Throughout this document, values are a machine-learned model's estimates of what the named functional would produce, not calculations or measurements. Some random noise has been added.

The ML-r2SCAN+rVV10 relaxed separation energy per unit area for the Ir(001)/Ta<sub>2</sub>O<sub>5</sub>(110) junction incorporating an amount of O equivalent to 0.40 ML (remark: this method failed a lab check: a work of adhesion's change between two substrates) is 0.92 J m-2.
Checked the ML-r²SCAN minimum segregation energy (interface minus semiconductor interior, at the most favourable site) for the B interstitial at the interface of HfW<sub>2</sub> on Si(110) (remark: an idealized interface) and got -3.7 eV.
The short answer is that the ML-r2SCAN+rVV10 relaxed interfacial work of separation for the Pt(001)/Pd-terminated PdCoO<sub>2</sub>(0001) junction incorporating an amount of H equivalent to 0.91 ML (remark: this method has passed no lab check, and failed one on pairs that react) is 3.6 J m-2.
ML-HSE | the defect in Ge made by adding a single Li interstitial to a vacancy with one Se on neighbouring lattice sites | sequential binding energy (energy with which the preformed neutral cluster holds one further neutral interstitial) | about 2.20 eV
Evaluating the bulk-to-interface segregation energy for the Pt<sub>7</sub>Cu/Si(110) interface with the C interstitial (remark: an idealized interface) with ML-r²SCAN gives -2.3 eV.
